Si6Ni3Ru2W4 (I4/mmm)
functional: ML-r²SCAN
plasma energy ħω_p: 2.8 eV

Sr3Ca3Ag3PdRh2 (Cmm2)
functional: ML-r²SCAN
plasma energy ħω_p: 2.9 eV

SrOs2Si2 (I4/mmm)
functional: ML-r²SCAN
plasma energy ħω_p: 3.4 eV

MgCuSb (F-43m)
functional: ML-r²SCAN
plasma energy ħω_p: 2.2 eV

V12PdAl3 (Pmmm)
functional: ML-r²SCAN
plasma energy ħω_p: 2.0 eV

Ag2Ni4RuGe3 (P-4m2)
functional: ML-r²SCAN
plasma energy ħω_p: 3.6 eV

Ba2Mg3Ge3Ru4 (Cmcm)
functional: ML-r²SCAN
plasma energy ħω_p: 2.3 eV

Co4Ge5 (P2_1/m)
functional: ML-r²SCAN
plasma energy ħω_p: 2.8 eV

Mg3In2Sn (Fd-3m)
functional: ML-r²SCAN
plasma energy ħω_p: 4.6 eV

Hf2Pd3Fe2 (C2/m)
functional: ML-r²SCAN
plasma energy ħω_p: 3.3 eV

Sr2PdCu (P2_1/m)
functional: ML-r²SCAN
plasma energy ħω_p: 3.8 eV

iron carbide (Fe3C) (R-3c)
functional: ML-r²SCAN
r2SCAN plasma frequency: 3.9 eV

LaAu3Pd (Cmcm)
functional: ML-r²SCAN
plasma energy ħω_p: 3.8 eV

RhPt2Si6 (C2/m)
functional: ML-r²SCAN
plasma energy ħω_p: 3.9 eV

Y4FeZn3 (P4/mmm)
functional: ML-r²SCAN
plasma energy ħω_p: 3.5 eV

Ti5Ge4 (Pnma)
functional: ML-r2SCAN, from the Fermi surface
⟨ω_p⟩: 1.8 eV

SrAuZn11 (C2/m)
functional: ML-r²SCAN
plasma energy ħω_p: 5.8 eV

Pr3Si2Ni3Sb4 (P3)
functional: ML-r²SCAN
plasma energy ħω_p: 2.5 eV

Ca2Hf4Bi4As2Pd3 (C2/m)
functional: ML-r2SCAN+rVV10
plasma energy ħω_p: 2.6 eV

MnNiAl2 (R-3m)
functional: ML-r²SCAN
plasma energy ħω_p: 4.5 eV

Cu3Au3Al2 (Pmmm)
functional: ML-r²SCAN
plasma energy ħω_p: 7.7 eV

Rh4Zn2GaSn (P4/mmm)
functional: ML-r²SCAN
plasma energy ħω_p: 4.9 eV

BaRh4Si4 (I4/m)
functional: ML-r²SCAN
plasma energy ħω_p: 3.1 eV

LaSn4P3Pd12 (Imma)
functional: ML-r²SCAN
plasma energy ħω_p: 2.9 eV